Learned estimates of DFT results for real and hypothetical materials (not simulated directly):

Calculations on K3CoF4 [I-42m] with ML-r2SCAN+U (remark: without LO-TO splitting) yield an ω_max(Γ) of 409 cm⁻¹.
With ML-r²SCAN, we obtain for SnAuF5 [Cc] (remark: without LO-TO splitting) an ω_max(Γ) of 614 cm⁻¹.
With ML-HSE06, we obtain for Na2V4O11 [C2/m] (remark: without LO-TO splitting) an ω_max(Γ) of 1091 cm⁻¹.
Calculations on B3C2N5 [P3m1] with ML-r2SCAN+rVV10 (remark: without LO-TO splitting) yield an ω_max(Γ) of 1714 cm⁻¹.
Calculations on AlHO [Cmmm] with ML-r²SCAN (remark: without LO-TO splitting) yield an ω_max(Γ) of 1923 cm⁻¹.
With ML-r²SCAN, we obtain for MnAl2V2Fe2Mo2Rh [Pmm2] (remark: without LO-TO splitting) an ω_max(Γ) of 362 cm⁻¹.
Calculations on C6H6BrN5 [P21] with ML-r²SCAN (remark: without LO-TO splitting) yield an ω_max(Γ) of 3333 cm⁻¹.
Calculations on Y2RhZn6 [P-3m1] with ML-r²SCAN (remark: without LO-TO splitting) yield an ω_max(Γ) of 214 cm⁻¹.
With ML-HSE06, we obtain for ordered CuAlTe0.25Se1.75 [P1] (remark: without LO-TO splitting) an ω_max(Γ) of 382 cm⁻¹.
With ML-r2SCANh, we obtain for Na5CuO2S [P4/mmm] (remark: without LO-TO splitting) an ω_max(Γ) of 698 cm⁻¹.
With ML-r2SCAN+rVV10, we obtain for As2OSe2 [P1] (remark: without LO-TO splitting) an ω_max(Γ) of 710 cm⁻¹.
Calculations on ordered AcAs0.5P0.5 [I-42d] with ML-r²SCAN (remark: without LO-TO splitting) yield an ω_max(Γ) of 210 cm⁻¹.
With ML-r²SCAN, we obtain for Er3GaS6 [Cmc21] (remark: without LO-TO splitting) an ω_max(Γ) of 383 cm⁻¹.
With ML-r2SCAN+U, we obtain for RbFeAs2O7 [P-1] (remark: without LO-TO splitting) an ω_max(Γ) of 958 cm⁻¹.
Calculations on GdWO4Br [P-1] with ML-r2SCAN+U (remark: without LO-TO splitting) yield an ω_max(Γ) of 1004 cm⁻¹.
With ML-r2SCAN+U, we obtain for ScV2PO7 [P21] (remark: without LO-TO splitting) an ω_max(Γ) of 1026 cm⁻¹.
Calculations on Sc6ReO12 [R-3] with ML-r²SCAN (remark: without LO-TO splitting) yield an ω_max(Γ) of 813 cm⁻¹.
Calculations on Zr2O3(PtO3) [P21] with ML-r²SCAN (remark: without LO-TO splitting) yield an ω_max(Γ) of 761 cm⁻¹.
Calculations on Rb2Bi2Si3O12 [P213] with ML-r²SCAN (remark: without LO-TO splitting) yield an ω_max(Γ) of 1016 cm⁻¹.
Calculations on HgNiSe2 [I4/mcm] with ML-r²SCAN (remark: without LO-TO splitting) yield an ω_max(Γ) of 260 cm⁻¹.
With ML-r2SCAN+U, we obtain for Ba2PrOsO6 [C2/m] (remark: without LO-TO splitting) an ω_max(Γ) of 775 cm⁻¹.
Calculations on Au5Zn [C2/m] with ML-r²SCAN (remark: without LO-TO splitting) yield an ω_max(Γ) of 169 cm⁻¹.
With ML-r²SCAN, we obtain for CuPIrO6 [P-31c] (remark: without LO-TO splitting) an ω_max(Γ) of 791 cm⁻¹.
Calculations on ordered Ca0.5Ba0.5S [Cm] with ML-r2SCAN+rVV10 (remark: without LO-TO splitting) yield an ω_max(Γ) of 263 cm⁻¹.